Machine-learning estimates, not calculations

## 4H-SiC, Se on C's site next to Te on C's site
ML-HSE06 results
binding energy (positive if they attract) (Se_C(+1) + Te_C(0) → Se_C–Te_C(+1)): 0.11 eV

## ferroelectric orthorhombic HfO2, In_Hf-Mg_Hf pair
ML-HSE06 results
binding energy with pair and constituents neutral: 0.99 eV